Estimated by a model fitted to DFT

estimated r2SCAN+rVV10 gives Li2AgSb(110) covered by holmium monosulfide (100) (remark: this method failed a lab check: work of separation) a work of separation of 0.99 J/m^2.